# Properties predicted by machine learning for materials that may not exist

Calculations on a Pd(111)/TiO₂(100) (rutile structure) stack with ML-r2SCAN+rVV10 with HSE06 band edges yield an n-type barrier height of 0.48 eV.